# ML estimates for real and hypothetical materials (not calculations)

Calculations on the (20-21) surface of trigonal GeHf3O8 (space group P3221) with ML-r2SCAN yield a VBM depth below vacuum of 7.18 eV.